Properties predicted by machine learning for materials that may not exist:

When GaScMg$_4$Ge$_4$ (P4/mmm, No. 123) is calculated with ML-DFT-r2SCAN, the real part of the dielectric function at 633 nm is -6.8.
When BaCa$_2$Hf$_2$O$_7$ (I4/mmm, No. 139) is calculated with ML-DFT-r2SCAN, the minimum lattice contribution to the thermal conductivity is 1.29 W/(m·K).
We ran ML-r2SCAN with spin–orbit coupling on ordered Ba$_{1.5}$Sr$_{1.5}$Sb$_4$S$_9$ (P2$_1$3, No. 198) and found that its CB spin splitting is 5.1 meV.
We ran ML-DFT-r2SCAN on the (010) surface of Fe2MgRhO6 (P21/c) and found that its tensile surface stress τ averaged over in-plane directions is 0.83 N/m.
We ran ML-DFT-r2SCAN on BaPdAuIn$_2$ (P4/nmm, No. 129) and found that its D(E$_F$) with spin-orbit interaction is 0.530 per eV per atom.
We ran ML-DFT-r2SCAN on Y$_2$Hf$_3$Mg$_5$In$_2$Sn$_3$ (Cmme, No. 67) and found that its elastic constant C$_{44}$ is 45.8 GPa.
We ran ML-DFT-r2SCAN on Ni3Zn (P63/mmc) and found that its largest gap in the phonon spectrum is 0 1/cm.
We ran ML-DFT-r2SCAN on Ti$_5$Si (Cmmm, No. 65) (remark: probably metallic, and in good metals electrons carry most of the heat) and found that its minimum lattice contribution to the thermal conductivity is 1.17 W/(m·K).
We ran ML-DFT-r2SCAN on Ca3Mg6Sc2N8 (R-3) and found that its estimated derivative of the smallest direct gap with respect to ln V is -4.21 eV.
When KTl$_3$Ce$_2$S$_6$ (C2/m, No. 12) is calculated with ML-r2SCAN+rVV10, the electron density-of-states effective mass is 27 m₀.
We ran ML-r2SCAN+rVV10 shifted to the HSE06 gap on CaS$_2$O$_6$F$_2$ (P$\bar{3}$, No. 147) and found that its n (E ∥ c, λ = 589 nm) is 1.48.
We ran ML-DFT-r2SCAN on Ra2InNbO6 (Fm-3m) and found that its Poisson's ratio is 0.268.